# Neural-network predictions for known or invented materials (not simulated directly)

Calculations on CsRb(BH4)2 (R-3m) with ML-DFT-HSE06 yield an estimated Eg (with SOC) of 6.98 eV.
Calculations on Cu3IrIn (Cmmm) with ML-DFT-r2SCAN yield an estimated Eg (with SOC) of 0.00 eV.
Calculations on Be3Cr3CoSiB (P-62m) with ML-DFT-HSE06 yield an estimated Eg (with SOC) of 0.10 eV.
Calculations on AgIn4Bi (R3m) with ML-DFT-r2SCAN yield an estimated Eg (with SOC) of 0.00 eV.
With ML-DFT-r2SCAN, we obtain for RbGdBP5O15 (P-4m2) an estimated Eg (with SOC) of 4.45 eV.
With ML-r2SCAN+rVV10, we obtain for Sc6RhCl11 (C2/m) an estimated Eg (with SOC) of 0.36 eV.
With ML-DFT-r2SCAN, we obtain for Pt14CoSn (P-6m2) an estimated Eg (with SOC) of 0.00 eV.
Calculations on MoIrCuIn (F-43m) with ML-DFT-r2SCAN yield an estimated Eg (with SOC) of 0.00 eV.